Values estimated by a neural network for possibly hypothetical materials (not simulated directly):

CdMnGe2O6 [#15] by ML-r2SCAN+U -> estimated gap slope with log volume 1.9 eV
Sr4TeO6 [#167] by ML-r2SCAN+U -> estimated gap slope with log volume 0.6 eV
Ga4Bi2Pd5O18 (gallium bismuth palladium oxide) [#2] by ML-r²SCAN -> estimated gap slope with log volume -0.7 eV
ordered LaGa0.5Al0.5Se3 [#2] by ML-r²SCAN -> estimated gap slope with log volume 1.1 eV
Rb2CN2 [#12] by ML-r²SCAN -> estimated gap slope with log volume -4.6 eV
NiMnF8 (nickel manganese fluoride) [#13] by ML-r2SCAN+rVV10 -> estimated gap slope with log volume 0.3 eV
Ba3Mo6P8O40 [#2] by ML-r2SCAN+U -> estimated gap slope with log volume -0.2 eV
Ba4As2O [#139] by ML-r2SCAN+rVV10 -> estimated gap slope with log volume 1.5 eV
Ga2SiO5 [#63] by ML-r²SCAN -> estimated gap slope with log volume -9.5 eV
Y3SiNi3WO10 [P-1] by ML-r²SCAN -> estimated gap slope with log volume 0.5 eV
Cs2SnO2(MoO4) [Pnma] by ML-r²SCAN -> estimated gap slope with log volume -0.9 eV
C12H16I3KTiO15 [P1] by ML-r2SCAN+U+rVV10 -> estimated gap slope with log volume 0.0 eV
Ca5As2O2 [#46] by ML-r2SCAN+rVV10 -> estimated gap slope with log volume -2.6 eV
Na2AsSe2S [#12] by ML-r2SCAN+rVV10 -> estimated gap slope with log volume 0.4 eV
Rb8AlMo2F20 [P63] by ML-r2SCAN+U -> estimated gap slope with log volume -0.2 eV
Rb3NbO4 (rubidium niobium oxide) [#62] by ML-r2SCAN+rVV10 -> estimated gap slope with log volume -3.5 eV